Compound & Space group & Method & L* \\
\hline
ZrAg$_{9}$ & No. 12 & ML-r²SCAN & 84.4 \\
Na$_{2}$AgIn$_{2}$ & No. 166 & ML-r²SCAN & 82.6 \\
TaZrIrPt & Pmmm & ML-r²SCAN & 76.9 \\
Sr$_{2}$Pt$_{5}$In$_{2}$ & No. 123 & ML-r²SCAN & 80.7 \\
La$_{2}$AgSn & No. 38 & ML-r²SCAN & 75.4 \\
BaRu$_{2}$Al$_{2}$B & No. 123 & ML-r²SCAN & 67.1 \\
Ti5Ni5As4P6 & P4mm & ML-r²SCAN & 77.4 \\
La$_{3}$MgSc$_{2}$ & No. 123 & ML-r²SCAN & 83.1 \\
Hf$_{6}$Bi$_{2}$SeO & No. 123 & ML-r2SCAN+rVV10 & 75.8 \\
YbRh$_{4}$P$_{2}$ & No. 136 & ML-r²SCAN & 82.4 \\
VNi5Bi & P4/mmm & ML-r²SCAN & 85.6 \\
IrRu2Ga2B & P4/mmm & ML-r²SCAN & 71.8 \\
GaYZn$_{10}$ & No. 47 & ML-r²SCAN & 84.6 \\
Ca$_{3}$La$_{2}$Mg$_{4}$ & No. 164 & ML-r²SCAN & 80.6 \\
In$_{2}$RhCu & No. 139 & ML-r²SCAN & 76.8 \\
SrAuZr$_{4}$ & No. 63 & ML-r²SCAN & 80.4 \\
Zr$_{2}$Sc$_{3}$Al$_{8}$Fe$_{12}$ & No. 14 & ML-r²SCAN & 77.2 \\
La6WRhIr2 & R3 & ML-r²SCAN & 75.6 \\
SrGe & P4/mmm & ML-r²SCAN & 70.9 \\
MgIn$_{3}$S$_{6}$ & No. 182 & ML-r²SCAN & 48.1 \\
LaNi6Mg6 & Immm & ML-r²SCAN & 80.7 \\
ScIn2Co3SbPd2 & I-4m2 & ML-r²SCAN & 77.3 \\
Th4ZnSi2Rh2S6 & P21/c & ML-r²SCAN & 66.5 \\
Sr$_{2}$GaCu & No. 11 & ML-r²SCAN & 76.5 \\
Ba2Si3GeSb4 & P-4m2 & ML-r²SCAN & 76.6 \\
Zr2Sc2Cr3CoAs8 & P2/m & ML-r²SCAN & 72.8 \\
In$_{3}$SbS$_{2}$ & No. 31 & ML-r2SCAN+rVV10 & 72.4 \\
CuNiAl5 & P4/mmm & ML-r²SCAN & 83.9 \\
ScCo$_{7}$Ga$_{16}$ & No. 82 & ML-r²SCAN & 75.9 \\
Hf6Ga8CoCu3Rh6 & P4mm & ML-r²SCAN & 75.7 \\
AgS$_{2}$ & No. 13 & ML-r²SCAN & 50.9 \\
Hf3Sn2Al & P4/mmm & ML-r²SCAN & 74.8 \\